Neither calculated nor measured, every value below is a machine-learned model's estimate of what the named method would find. Some random noise has been added.

With exchange and correlation described by estimated DFT (r2SCAN), the dopant segregation energy for an interstitial Pt atom in the interfacial region of ScPd₂Ga/Si(001) (remark: an idealized interface) is about -1.9 eV.
The entry for the Pt(001)/Y₂Si₂O₇(110) junction incorporating C at a coverage of 0.60 ML (remark: not checked against measurements) records the estimated DFT (r2SCAN) relaxed adhesion energy (work per area to split the interface, minimized over which surface keeps the impurity) as 0.40 J/m².
The estimated hybrid DFT (HSE06) result for the E_bind (neutral pair from neutral constituents, isolated defects minus complex) of the Ba-N pair (Ba_{Si}–N_{i}) in zincblende Si0.5Ge0.5 (#216, ordered alloy phase) is 1.76 eV.
The segregation energy (dopant energy at the best interface site minus that inside the semiconductor) obtained with estimated DFT (r2SCAN) for a substitutional Ge atom at an interface site in the Rh₂Sn/Si(111) stack (remark: an idealized interface) is 0.09 eV.
For the segregation energy of Se occupying one Si site at the plane of contact between YGa and Si(111) (remark: an idealized interface), estimated DFT (r2SCAN) yields -4.14 eV.
Estimated hybrid DFT (HSE06) binding energy (positive if they attract) (between neutral defects) for a vacancy of Ga next to interstitial Mo in zinc-blende GaP (F-43m): 4.6 eV.
For the Mo(110)/TiN(110) stack with 1.1e15 atoms/cm² of O between the layers (remark: this method has passed no lab check, and failed one on pairs that react), estimated r2SCAN+rVV10 gives the interfacial work of separation as 2.7 J/m².
Our estimated r2SCAN+rVV10 estimate of the impurity-modified work of separation for Sr(111)/W₂B(101) with O at an areal density of 7.4 nm^-2 between film and substrate (remark: this method has passed no lab check, and failed one on pairs that react) is 1.7 J/m².
Evaluating the segregation energy (energy change on moving the dopant from inside the semiconductor to its most stable interface site) for Se on the Si sublattice at the MoN/Si(110) interface (remark: an idealized interface) with estimated DFT (r2SCAN) gives -2.0 eV.
What does estimated DFT (r2SCAN) give for the relaxed separation energy per unit area of the Cu(111)/Nb-ended NbB₂(0001) interface after the addition of H impurities at 1.2e15 cm⁻² (remark: not checked against measurements)? 2.0 J/m².
In the estimated DFT (r2SCAN) description of TaPd₃ on Ge(001) with interstitial Pd at the interface (remark: an idealized interface), the best-site segregation energy is -1.1 eV.
We report the estimated hybrid DFT (HSE06) binding energy (neutral pair relative to its separate neutral parts, positive if bound) for substitutional Te on the S site in the first coordination shell of a single N adatom in MoS₂ monolayer as -0.6 eV.
